These calculated values have been blurred a little, so none is exact

compound  space group  system  functional  remark  result
monoclinic HfO2  -  Ba_Hf substitutional defect and substitutional N on the O site side by side  approximate HSE06  -  fixed-charge binding energy for Ba_Hf(-2) + N_O(-1) → Ba_Hf–N_O(-3) -0.85 eV
rutile SnO2  P42/mnm  Ta on Sn's site next to interstitial H  approximate HSE06  -  binding energy with the Fermi level at the valence band's top -0.54 eV
wurtzite GaN  P63mc  complex of As at a N site and substitutional C on the N sublattice  approximate HSE06  -  +2/+1 charge-state transition energy above the VBM 0.21 eV
crystalline InGaZnO4, with Ga and Zn ordered in rows  -  Mg_Zn-W_In pair  approximate HSE06  Mg_Zn–W_In(+3) may not be converged; W_In(+3) may not be converged  binding energy (positive if they attract) (Mg_Zn(0) + W_In(+3) → Mg_Zn–W_In(+3)) -0.36 eV
quartz-type GeO2  -  substitutional Al on the Ge site directly beside the Y-on-Ge substitution  approximate HSE06  Al_Ge–Y_Ge can rearrange into a lower defect; Y_Ge can rearrange into a lower defect  binding energy of the neutral pair 2.1 eV
HfZrO4  Pc  Y substituting for Zr immediately neighbouring a single La atom replacing Hf, an ordered alloy  approximate HSE06  the host may rearrange around La_Hf–Y_Zr(+1)  ε(+1/0) referenced to the valence band edge -0.14 eV
monoclinic ZrO2  -  one Ge atom in place of a host Zr atom next to one F atom in place of a host O atom  approximate HSE06  -  complex binding energy, F_O(+1) + Ge_Zr(0) → F_O–Ge_Zr(+1) 0 eV
MgO  Fm-3m  first-neighbour pair formed by the F_O substitutional defect and Al at a site normally held by Mg  approximate HSE06  -  association energy for Al_Mg(+1) + F_O(+1) → Al_Mg–F_O(+2) -0.65 eV